Rough figures, taken from calculations and perturbed at random

sapphire (Al2O3), Ga_Al–F_O center by approximate HSE06 -> transition level (−/+) above Ev 6.34 eV
4H-SiC in P63mc, P on C's site next to Ti on Si's site by approximate HSE06 (remark: at or just beyond a band edge in HSE06) -> acceptor level (−/0) above Ev 2.55 eV
beta-Si3N4 in No. 176, H_i–Si_N center by approximate HSE06 -> transition level (0/2+) above Ev 1.63 eV
rutile SnO2 in P42/mnm, Sb on Sn's site next to a vacancy of Sn by approximate HSE06 (remark: the host may rearrange around Sb_Sn–v_Sn(0); Sb_Sn–v_Sn can rearrange into a lower defect) -> transition level (2−/0) above Ev 1.52 eV